{"compound": "tetragonal GaInCuAgTe4", "space_group": "#82", "system": "interstitial hydrogen atom (H_i), Δμ at the growth limit of lowest defect ΔHf", "method": "ML-r2SCAN+rVV10 with HSE06 band edges", "remark": "further charges may be stable", "defect formation energy at mid-gap [eV]": 1.88}
{"compound": "orthorhombic La2SbO5", "space_group": "#62", "system": "interstitial hydrogen atom (H_i), Δμ at the growth limit of lowest defect ΔHf", "method": "ML-r2SCAN with HSE06 band edges", "remark": "further charges may be stable", "defect formation energy at mid-gap [eV]": 0.58}
{"compound": "orthorhombic Sc2SrS4", "space_group": "#62", "system": "lithium-for-strontium substitution (Li_Sr), Δμ at the growth limit of lowest defect ΔHf", "method": "ML-r2SCAN with HSE06 band edges", "remark": "further charges may be stable", "defect formation energy at mid-gap [eV]": 0.31}
{"compound": "Sr2P7I", "space_group": "P213", "system": "interstitial F", "method": "an ML model of the study of a defect (r2SCAN, against HSE06's band edges)", "remark": "further charges may be stable", "defect formation energy at mid-gap under the most favorable growth conditions [eV]": 1.15}
{"compound": "orthorhombic VBiCa2O6", "space_group": "#36", "system": "phosphorus-for-bismuth substitution (P_Bi), Δμ at the growth limit of lowest defect ΔHf", "method": "ML-r2SCAN with HSE06 band edges", "remark": "further charges may be stable", "defect formation energy at mid-gap [eV]": 1.71}
{"compound": "monoclinic Ti4Lu2O11", "space_group": "#15", "system": "zirconium-for-lutetium substitution (Zr_Lu), Δμ at the growth limit of lowest defect ΔHf", "method": "ML-r2SCAN with HSE06 band edges", "remark": "further charges may be stable", "defect formation energy at mid-gap [eV]": -1.34}
{"compound": "CaZn2As2", "space_group": "Pnma", "system": "Li on Zn's site, in the growth that favours it most", "method": "ML-r2SCAN with HSE06 band edges", "remark": "further charges may be stable", "defect formation energy at mid-gap [eV]": -0.52}
{"compound": "cubic Bi3N5O12", "space_group": "#230", "system": "bismuth self-interstitial (Bi_i), Δμ at the growth limit of lowest defect ΔHf", "method": "ML-r2SCAN with HSE06 band edges", "remark": "further charges may be stable", "defect formation energy at mid-gap [eV]": 3.76}
{"compound": "orthorhombic disilicon dinitride oxide", "space_group": "#36", "system": "fluorine-for-oxygen substitution (F_O)", "method": "an ML model of the study of a defect (r2SCAN, against HSE06's band edges)", "remark": "further charges may be stable", "defect formation energy at mid-gap under the most favorable growth conditions [eV]": 1.68}
{"compound": "orthorhombic VMg2N3", "space_group": "#36", "system": "carbon-for-nitrogen substitution (C_N), Δμ at the growth limit of lowest defect ΔHf", "method": "ML-r2SCAN with HSE06 band edges", "remark": "further charges may be stable", "defect formation energy at mid-gap [eV]": 2.14}
{"compound": "monoclinic Rb2TeSe4", "space_group": "#12", "system": "vacancy on the rubidium sublattice (V_Rb), Δμ at the growth limit of lowest defect ΔHf", "method": "ML-r2SCAN+rVV10 with HSE06 band edges", "remark": "further charges may be stable", "defect formation energy at mid-gap [eV]": 0.29}
{"compound": "triclinic ordered CaZr0.5Ti0.5SiO5", "space_group": "#2", "system": "germanium-for-zirconium substitution (Ge_Zr), Δμ at the growth limit of lowest defect ΔHf", "method": "ML-r2SCAN with HSE06 band edges", "remark": "further charges may be stable", "defect formation energy at mid-gap [eV]": 0.38}
{"compound": "trigonal ordered Ga0.5Al0.5N", "space_group": "#156", "system": "silicon-for-aluminum substitution (Si_Al), Δμ at the growth limit of lowest defect ΔHf", "method": "ML-r2SCAN with HSE06 band edges", "remark": "further charges may be stable", "defect formation energy at mid-gap [eV]": -0.22}
{"compound": "cubic germanium carbide", "space_group": "#216", "system": "boron-for-carbon substitution (B_C), Δμ at the growth limit of lowest defect ΔHf", "method": "ML-r2SCAN with HSE06 band edges", "remark": "further charges may be stable", "defect formation energy at mid-gap [eV]": 1.31}
{"compound": "monoclinic SnHgCu2TeS3", "space_group": "#8", "system": "vacancy on the tellurium sublattice (V_Te), Δμ at the growth limit of lowest defect ΔHf", "method": "ML-r2SCAN+rVV10 with HSE06 band edges", "remark": "further charges may be stable", "defect formation energy at mid-gap [eV]": 0.94}
{"compound": "CaFe2O4-type La2BaO4", "system": "fluorine-for-oxygen substitution (F_O), Δμ at the growth limit of lowest defect ΔHf", "method": "ML-r2SCAN with HSE06 band edges", "remark": "further charges may be stable", "defect formation energy at mid-gap [eV]": -1.21}